# Estimates from a network trained on simulations for known or invented materials

When CoIn₂ intermetallic (No. 189) is calculated with ML-r²SCAN, the resistivity times mean free path along worst axis is 32.2 ×10⁻¹⁶ Ω m². We ran ML-r²SCAN on Ba₃IrIn₃ intermetallic (No. 12) and found that its resistivity times mean free path along worst axis is 78 ×10⁻¹⁶ Ω m². We ran ML-r²SCAN on Nb3PSe3 (P63/m) and found that its resistivity times mean free path along worst axis is 69 ×10⁻¹⁶ Ω m². When Rb2F (P-3m1) is calculated with ML-r²SCAN, the resistivity times mean free path along worst axis is 172 ×10⁻¹⁶ Ω m².